Machine-learning estimates for possibly hypothetical materials

At the ML-r2SCAN level, GeSn2O4 [P42/mbc] (at 300 K) shows an isotopically pure κph of 5.5 W/m·K.
At the ML-r2SCAN+U and HSE06 level, ZnNiPdF6 [P-31c] shows a static εr of 5.95.
According to ML-r2SCAN, amorphous Al88P12 (remark: a learned potential made the glass; the modulus is about 15% above a fully relaxed glass's) has an E of 84 GPa.
At the ML-HSE06 level, Sr2Pd4Cr3 [Cmce] shows an estimated band gap of 0.00 eV.
According to ML-r2SCAN, SrLu2O4 (strontium lutetium oxide) [Fd-3m] has an electronic dielectric constant of 3.61.
According to ML-r2SCAN+D3, amorphous Te20Sb8Se72 (remark: a learned potential made the glass) has a formation energy per atom of 0.04 eV atom⁻¹.
According to ML-HSE06 + spin-orbit coupling, the Si1−xGex (x = 0.78125)/Si1−xGex (x = 0.0625) heterojunction grown on Si0.375Ge0.625(001) (remark: this method failed a lab check) has a conduction-band offset (second layer minus the first layer) of -0.63 eV.
According to ML-r2SCAN+rVV10 with HSE06 band edges, ZrS3 (001) on top of SrZnF4 (101) has a valence-band offset (film minus the substrate) of 2.17 eV.